A machine-learned model estimated all of the following values to approximate the stated functional; they are not calculations or measurements. Some random noise has been added.

The estimated HSE06 result for the pair binding energy (neutral defects, positive = bound) of the Ru–P complex (Ru_i–P_Sc) in cubic Sc2O3 is about 2.7 eV.
For the Ag(Ge)–Alᵢ pair in zinc-blende Si₀.₅Ge₀.₅ (an ordered alloy), we find the estimated HSE06 binding energy (positive if they attract) (between neutral defects) to be 2.81 eV.
Based on estimated HSE06, the complex binding energy (positive means attraction) for neutral pair from neutral constituents for S on Te's site next to Sb on Cd's site in zinc-blende CdTe (F-43m) is estimated at 0.4 eV.
Method: estimated r²SCAN; property: work of separation; structure: the Ir(001)/wurtzite-type ZnO(10$\bar{1}$0) interface with Si at 0.86 monolayer coverage (remark: not checked against measurements); value: 2.0 J/m^2.
This section concerns Cu(111) in contact with rock salt-type TiN(001) across an interface containing 0.15 ML of B (remark: not checked against measurements), whose relaxed separation work (lower of the values for leaving the impurity on the film or on the substrate) in estimated r²SCAN is 1.94 J/m^2.
For a layer of Al(111) on a substrate of molybdenum disilicide-type MoSi$_2$(001) with 13.5 atoms/nm² of S sandwiched between them (remark: not checked against measurements), the relaxed interfacial work of separation at the estimated r²SCAN level of theory is 1.3 J/m^2.
Applied to the complex formed by an In vacancy and an interstitial S atom in CuAu-I ordered InGaAs2 (P-4m2, chemically ordered alloy), estimated HSE06 gives the binding energy (> 0 is attractive) for neutral defects as about 1.78 eV.
For the work of separation of Ag(001) deposited over B at a coverage of 3/4 ML on molybdenum disilicide-type WSi$_2$(001) (remark: not checked against measurements), estimated r²SCAN yields 1.2 J/m^2.
Method: estimated HSE06; property: binding energy E_b (neutral defects, positive means attraction); structure: the complex formed by a substitutional B impurity at the Ce site and a substitutional H impurity at the O site in fluorite CeO₂; value: about 0.3 eV.
Estimated r²SCAN puts the separation energy per unit area (after relaxation, impurity kept on the side that minimizes the energy) for the Pd(001)/rhombohedral oxyfluoride-type YOF(0001) stack with 3/4 ML of C between the layers (remark: not checked against measurements) at 0.05 J/m^2.
Applied to the interface between RuAl(110) and rhenium diboride-type ReB$_2$(11$\bar{2}$0) containing 4.0 O atoms per square nanometre (remark: this method has passed no lab check, and failed one on pairs that react), estimated r2SCAN+rVV10 gives the relaxed film-substrate work of separation as 3.6 J/m^2.
The estimated HSE06 data give the binding energy (positive if they attract) (between neutral defects) for the (Zr_Si–Zr_Si) defect complex in zinc-blende Si0.5Ge0.5 (F-43m, #216, an ordered alloy) as 0.2 eV.
If you need the interfacial segregation energy (energy at the preferred interface site, taking the semiconductor interior as zero) for the Co interstitial at the interface of Si(111) with an overlayer of Ti$_3$Ga (remark: an idealized interface), estimated r²SCAN gives -3.1 eV.
What does estimated HSE06 give for the binding energy Eb (neutral pair from neutral constituents, positive = bound) of Hf on Si's site next to interstitial Na in zinc-blende SiGe (F-43m, an ordered alloy)? 1.13 eV.
Using estimated r²SCAN, we find that the segregation energy for La$_2$O$_3$ on Ge(100) with As on the Ge sublattice at the interface (remark: an idealized interface; a learned potential made the glass) is -1.2 eV.
We consider Cu(001) deposited over Mg at 10.4 atoms per nm² on α-MoB-type MoB(112) (remark: not checked against measurements), for which the estimated r²SCAN work of separation (relaxed separated slabs minus the joined interface, per unit area, with the impurity on its preferred side) is 2.3 J/m^2.
